Estimates for ideal, clean interfaces

crystal & theory & remark & result \\
\hline
R-3c GaF3(01-12) on P21/c TaON(100) & ML-predicted r²SCAN+rVV10 & - & work per unit area to separate the interface into two free surfaces 1.96 J m⁻² \\
YSi$_{2}$(11-20) [P6/mmm]/CrB(111) [Cmcm] & ML-predicted r²SCAN+rVV10 & - & work per unit area to separate the interface into two free surfaces 2.66 J m⁻² \\
SrTl(100) [Pm-3m]/ScGe$_{2}$(021) [Cmcm] & ML-predicted r²SCAN+rVV10 & - & work per unit area to separate the interface into two free surfaces 1.92 J m⁻² \\
WC(10-11) [P-6m2]/Sr$_{2}$Sn(100) [Pnma] & ML-predicted r²SCAN+rVV10 & this method failed a lab check: work of separation & work per unit area to separate the interface into two free surfaces 1.65 J m⁻² \\
HfO$_{2}$(001) [P4$_{2}$/nmc]/InNbO$_{4}$(010) [P2/c] & ML-predicted r²SCAN+rVV10 & - & work per unit area to separate the interface into two free surfaces 2.04 J m⁻² \\
Nb$_{3}$Au(111) [Pm-3n]/V$_{2}$O$_{5}$(001) [P2$_{1}$/m] & ML-predicted r²SCAN+rVV10 & this method failed a lab check: work of separation & work per unit area to separate the interface into two free surfaces 3.99 J m⁻² \\
P-3m1 La2O2S(01-11) on P-3m1 BaMg2Bi2(10-11) & ML-predicted r²SCAN+rVV10 & - & work per unit area to separate the interface into two free surfaces 0.68 J m⁻² \\
Cmc21 MoP2(010) on P212121 BaGeO3(001) & ML-predicted r²SCAN+rVV10 & this method failed a lab check: work of separation & work per unit area to separate the interface into two free surfaces 0.33 J m⁻² \\
P63/mmc Re(0001) on I4mm BaSrTi2O6(110) [perovskite (100)] & ML-predicted r²SCAN+rVV10 & this method failed a lab check: work of separation & work per unit area to separate the interface into two free surfaces 1.74 J m⁻² \\
YB$_{12}$(110) [Fm-3m]/ZnGeP$_{2}$(110) [I-42d] & ML-predicted r²SCAN+rVV10 & this method failed a lab check: work of separation & work per unit area to separate the interface into two free surfaces 2.43 J m⁻² \\
Ag(001)–graphite-type C(0001) interface & ML-predicted r²SCAN+rVV10 & this method failed its lab check & reversible work per unit area to separate the interface into two free surfaces 0.45 J m⁻² \\
Ti$_{3}$AlN(111) [Pm-3m]/Pd$_{2}$B(101) [Pnnm] & ML-predicted r²SCAN+rVV10 & - & work per unit area to separate the interface into two free surfaces 4.37 J m⁻² \\
ScSe(100) [Fm-3m]/SrAl$_{4}$O$_{7}$(110) [C2/c] & ML-predicted r²SCAN+rVV10 & this method failed a lab check: work of separation & work per unit area to separate the interface into two free surfaces 1.47 J m⁻² \\
YNi$_{2}$(111) [Fd-3m]/TaNi$_{3}$(001) [Pmmn] & ML-predicted r²SCAN+rVV10 & - & work per unit area to separate the interface into two free surfaces 3.81 J m⁻² \\
MoS$_{2}$(0001) [P6$_{3}$/mmc]/Zr$_{2}$N$_{2}$S(0001) [P6$_{3}$/mmc] & ML-predicted r²SCAN+rVV10 & - & work per unit area to separate the interface into two free surfaces 0.38 J m⁻² \\
YScO$_{3}$(100) [Pnma]/LaTaO$_{4}$(001) [P2$_{1}$/c] & ML-predicted r²SCAN+rVV10 & - & work per unit area to separate the interface into two free surfaces 1.63 J m⁻² \\
Nb$_{3}$B$_{2}$(100) [P4/mbm]/SrNiF$_{6}$(11-20) [R-3m] & ML-predicted r²SCAN+rVV10 & this method failed a lab check: work of separation & work per unit area to separate the interface into two free surfaces 4.59 J m⁻² \\
Pb(111) [Fm-3m]/IrGe(011) [Pnma] & ML-predicted r²SCAN+rVV10 & - & work per unit area to separate the interface into two free surfaces 1.63 J m⁻² \\
Fm-3m GeTe(100) on P-43m Cu3TaTe4(100) & ML-predicted r²SCAN+rVV10 & - & work per unit area to separate the interface into two free surfaces 0.66 J m⁻² \\
Pt$_{2}$Ge$_{3}$(100) [Pnma]/TbNiSb(110) [F-43m] & ML-predicted r²SCAN+rVV10 & this method failed a lab check: work of separation & work per unit area to separate the interface into two free surfaces 2.35 J m⁻² \\
Cd(0001)–Sn-ended SrSnO$_{3}$(010) interface & ML-predicted r²SCAN+rVV10 & this method failed a lab check: a work of adhesion's change between two substrates & reversible work per unit area to separate the interface into two free surfaces 1.06 J m⁻² \\
Fm-3m La(111) on Fm-3m BaF2(111) & ML-predicted r²SCAN+rVV10 & this method failed a lab check: work of separation & work per unit area to separate the interface into two free surfaces 0.66 J m⁻² \\
CdTe(110) [F-43m]/CaCN$_{2}$(01-12) [R-3m] & ML-predicted r²SCAN+rVV10 & - & work per unit area to separate the interface into two free surfaces 0.32 J m⁻² \\
P63/mmc PdTe(10-10) on P42/mnm ZnSb2O6(101) & ML-predicted r²SCAN+rVV10 & this method failed a lab check: work of separation & work per unit area to separate the interface into two free surfaces 0.55 J m⁻² \\
V(110)–WO$_{3}$(−101) interface & ML-predicted r²SCAN+rVV10 & this method failed a lab check: a work of adhesion's change between two substrates & reversible work per unit area to separate the interface into two free surfaces 2.25 J m⁻² \\
Pm-3m FeNi3(110) on Ama2 Sr2SnS4(100) & ML-predicted r²SCAN+rVV10 & this method failed a lab check: work of separation & work per unit area to separate the interface into two free surfaces 1.52 J m⁻² \\
TiN(001)–ScB$_{2}$(10−11) interface & ML-predicted r²SCAN+rVV10 & this method has passed no lab check, and failed one on pairs that react & reversible work per unit area to separate the interface into two free surfaces 2.06 J m⁻² \\
MnTe(10-10) [P6$_{3}$/mmc]/CaS(100) [Fm-3m] & ML-predicted r²SCAN+rVV10 & - & work per unit area to separate the interface into two free surfaces 0.31 J m⁻² \\
Pm-3m TiRe(111) on P-3m1 Co2AlSi2(0001) & ML-predicted r²SCAN+rVV10 & - & work per unit area to separate the interface into two free surfaces 4.8 J m⁻² \\
Cmcm ZrTe5(010) on P-3m1 CaMg2Bi2(0001) & ML-predicted r²SCAN+rVV10 & this method failed a lab check: work of separation & work per unit area to separate the interface into two free surfaces 0.38 J m⁻² \\
ScAl$_{3}$(110) [Pm-3m]/NiSb(10-11) [P6$_{3}$/mmc] & ML-predicted r²SCAN+rVV10 & - & work per unit area to separate the interface into two free surfaces 2.95 J m⁻² \\
GaP(100) [F-43m]/Bi$_{2}$In$_{4}$S$_{9}$(001) [P2$_{1}$/m] & ML-predicted r²SCAN+rVV10 & - & work per unit area to separate the interface into two free surfaces 0.81 J m⁻² \\